A fitted model's guesses for possibly hypothetical materials (not first-principles results)

formula; space group; system; functional; vacuum work function [eV]
Al6Au2Ba3Cu4(100); C2/m; -; ML-DFT-r2SCAN; 2.87
HfOZr2(101); I4_1/amd; -; ML-DFT-r2SCAN; 3.24
NSc5Te5(001); C2/m; -; ML-r2SCAN+rVV10; 4.32
Nb2MoTe4; C2; (110) surface; ML-r2SCAN+rVV10; 4.72
ScRhGa2; Pnma; (001) surface; ML-DFT-r2SCAN; 4.01
AsAu3Se4(101); I-42m; -; ML-DFT-r2SCAN; 5.18
CoTa2Zr2(131); C2/m; -; ML-DFT-r2SCAN; 4.17
Al2Cr5Si(114); I4/mmm; -; ML-DFT-r2SCAN; 4.58